Learned estimates of DFT results for real and hypothetical materials (not first-principles results)

## NaLa2SbO6 (space group R-3), neutral La monovacancy, La-rich chemical potentials
ML-DFT (r2SCAN) results
ΔEf: 13.2 eV

## NaFeSnO4 (space group P21/c), neutral Sn monovacancy, Sn-rich chemical potentials
ML-r2SCAN+U results
ΔEf: 9.1 eV

## CrIrO4 (space group P2/c), neutral O monovacancy, O-rich chemical potentials
ML-DFT (r2SCAN) results
ΔEf: 3.4 eV

## CuVS2 (space group P63mc), neutral S monovacancy, S-rich chemical potentials
ML-DFT (r2SCAN) results
ΔEf: 2.9 eV

## MnTi4Se6 (space group P4/mmm), neutral Se monovacancy, Se-rich chemical potentials
ML-DFT (r2SCAN) results
ΔEf: 3.5 eV

## Rh3Ir (space group Pm-3m), neutral Ir monovacancy, Ir-rich chemical potentials
ML-DFT (r2SCAN) results
ΔEf: 1.8 eV

## Mg2ZnO3 (space group Imm2), neutral O monovacancy, O-rich chemical potentials
ML-DFT (r2SCAN) results
ΔEf: 5.3 eV

## Zr5Ga6 (space group Cmmm), neutral Ga monovacancy, Ga-rich chemical potentials
ML-DFT (r2SCAN) results
ΔEf: 2.4 eV